two-layer Sb2Se3
functional: ML-r2SCAN+rVV10
remark: this method failed a lab check
ideal work of separation: 0.30 J/m²

Ga2IrTa9Zr2 [P6_3/mmc, no. 194]
functional: ML-r²SCAN
predicted electronic band gap: 0.0 eV

(211) Ag3RbSe4Zr surface [P-43m, no. 215], from the bulk band edges
functional: ML-HSE
E_vac − E_VBM: 5.2 eV

Ba3GaN16Ti7W2 [P-1, no. 2]
functional: ML-r²SCAN
compression modulus: 114 GPa